Estimates, from a fitted model

For each compound: ML-estimated total thermal conductivity [W/(m K)]; ML-estimated ΔH_f [eV/atom]
Ge1 Na3 P7 (P21/m) 2.13 -0.35
Cl9 Cs2 Pt1 Tl1 0.54 -1.26
Al3Ta0.9V0.1 7.3 -0.31
Cu1 O3 Ru1 6.3 -0.99
As1 Mn1 S3 2.80 -0.53
Lu1 O3 Tb1 2.62 -3.87
Bi1 Eu1 Na1 Se3 0.72 -1.27
In4Ge3O12 5.7 -1.95
Ba8Sb4H2O0.8S0.2 0.92 -1.29
ordered Mg2Si0.25Sn0.75 3.84 -0.26
Ga1 K1 S2 2.77 -1.26
As2 K2 Mn1 (Cmcm) 1.66 -0.53
Mg2 Mn1 Sb2 2.62 -0.41
Be1 F4 S1 2.32 -2.46
R-3 FeI3 1.10 -0.29
Co1 Sn1 W1 (F-43m) 8.0 0.05
In1 Pr1 S3 1.12 -1.56
Se2 Yb1 Zn2 (P-3m1) 2.00 -1.19
Ag1 Bi1 Ge1 S4 0.52 -0.35
CrGeS3 3.58 -0.69
As1 Fe1 O1 9.0 -0.98
As1 Li1 O6 S1 4.67 -1.67
Ag1 Cs1 Te1 0.75 -0.74
As1 Si1 Zr2 16.5 -1.12
Pr3Zn2Sb7Se6O11 1.23 -1.70
CoSnAs 10.3 -0.18
Co2Si9P4 12.4 -0.30
O7 Ti2 W1 3.58 -2.80
Nb3 Sc1 Se10 1.20 -0.96
CsCl0.95Br0.05 0.79 -2.31
Ce0.89Nd0.11O1.915 7.8 -3.80
Li0.98K0.02CoO2 9.5 -1.75